{"formula": "C₁₀H₁₆N₆NiO₆", "sg": "P2₁/c, #14", "xc": "ML-r2SCAN and r2SCAN+rVV10", "high-frequency polarizability α_∞ [Å³ per formula unit]": 29.7}